Compound & Space group & Method & Remark & Result \\
\hline
orthorhombic Ba3K3InTe6 (barium potassium indium telluride) & #36 & ML-r2SCAN+rVV10 shifted to the HSE06 gap & - & direct absorption onset at α = 10 μm⁻¹ 2.89 eV \\
Sr2Mg5Ag5 & Pmmm & ML-r²SCAN & - & magnetization M 0.000 μB/atom \\
tetragonal Ba2NdNbO6 (barium neodymium niobium oxide) & #87 & ML-r²SCAN & - & hole effective mass along the c axis 2.62 mₑ \\
tetragonal AuNb2Te4 (gold niobium telluride) & #111 & ML-r2SCAN+rVV10 & - & density of states at the Fermi level with spin-orbit coupling 0.605 per eV per atom \\
monoclinic SrCa3Pd intermetallic & #11 & ML-r²SCAN & - & reflectance at a wavelength of 550 nm 68.1 % \\
HfPd5Zr & P4/mmm & ML-r²SCAN & - & absorptive part of the interband relative permittivity at 5 eV 9.5 \\
Co4MnTa3N8 & R-3m & ML-r²SCAN & - & product of resistivity and electron mean free path along the least favourable axis 34.4 ×10⁻¹⁶ Ω m² \\
monoclinic MgAg3Sn2 intermetallic & #12 & ML-r²SCAN & - & reflectance at a wavelength of 550 nm 68.9 % \\
amorphous Ni59Y41 oxynitride with 50% N & - & ML-r2SCAN with HSE06's shift & a learned potential made the glass; this method failed a lab check & n (λ = 633 nm) 2.319 \\
tetragonal CaYSb (calcium yttrium antimonide) & #139 & ML-r2SCAN+rVV10 & - & lowest plasmon frequency 13.3 eV \\
monoclinic Zn3Ni3Ag2 intermetallic & #10 & ML-r²SCAN & - & absorptive part of the interband relative permittivity at 0.75 eV 39.4 \\
tetragonal NiGa2O4 (nickel gallium oxide) & #82 & ML-r2SCAN and PBEsol+U & - & maximum effective transverse piezoelectric coefficient e31,f 0.53 C/m² \\